an InxGa1−xAs (x = 0.25)/AlxGa1−xAs (x = 0.875) heterostructure (substrate: In0.25Ga0.75As(110)) was studied in ML-HSE06 + SOC (remark: this method failed a lab check), where its CBO (Al0.875Ga0.125As relative to In0.25Ga0.75As) equals 0.60 eV.
InAs0.6875P0.3125/In0.0625Al0.6875Ga0.25As0.5625Sb0.4375 on InP(001) was studied in ML-HSE06 + SOC (remark: this method failed a lab check), where its CBO (In0.0625Al0.6875Ga0.25As0.5625Sb0.4375 relative to InAs0.6875P0.3125) equals 1.03 eV.
Within ML-HSE06 + SOC, a GaP/In0.1875Al0.375Ga0.4375P heterostructure (substrate: GaP(001)) (remark: this method failed a lab check) is found to have a CBO (In0.1875Al0.375Ga0.4375P relative to GaP) of -0.27 eV.
Within ML-HSE06 + SOC, a Si1−xGex (x = 0.3125)/Si1−xGex (x = 0.40625) heterostructure (substrate: Si0.375Ge0.625(001)) (remark: this method failed a lab check) is found to have a CBO (Si0.59375Ge0.40625 relative to Si0.6875Ge0.3125) of 0.09 eV.